Calculated results with some random noise added

According to approximate HSE, the (V<sub>Si</sub>–O<sub>i</sub>) defect complex in zincblende SiGe (an ordered alloy) (remark: v_Si–O_i(-1) can rearrange into a lower defect; v_Si–O_i(-2) can rearrange into a lower defect) has a transition level below conduction band (-1/-2) of 0.12 eV.
According to approximate HSE, the (Al<sub>La</sub>–Hf<sub>La</sub>) defect complex in hexagonal lanthanum sesquioxide in P-3m1, no. 164 (remark: the host may rearrange around Al_La–Hf_La(+2)) has a transition level below conduction band (+2/+1) of 5.06 eV.
According to approximate HSE, the (Ge<sub>Zr</sub>–O<sub>i</sub>) defect complex in monoclinic zirconium(IV) oxide has a transition level below conduction band (0/-2) of 2.21 eV.
According to approximate HSE, the (N<sub>O</sub>–N<sub>O</sub>) defect complex in α-quartz germanium(IV) oxide has a transition level below conduction band (0/-2) of 1.15 eV.
According to approximate HSE, interstitial H next to interstitial H in α-quartz SiO2 in P3221 (remark: H_i–H_i(+2) is lower with its parts further apart) has a transition level below conduction band (+2/0) of 4.81 eV.
At the approximate HSE level, V<sub>Zn</sub> in zincblende zinc monoselenide shows a transition level below conduction band (-1/-2) of 1.29 eV.
According to approximate HSE, B on Si's site next to Pt on Si's site in diamond cubic Si in Fd-3m has a transition level below conduction band (0/-1) of 0.06 eV.
At the approximate HSE level, the (S<sub>O</sub>–Li<sub>i</sub>) defect complex in baddeleyite-type hafnium(IV) oxide (remark: S_O–Li_i(+7) may not be converged; S_O–Li_i(+5) may not be converged; the host may rearrange around S_O–Li_i(+7); a level of S_O–Li_i may be missing) shows a transition level below conduction band (+7/+5) of 5.45 eV.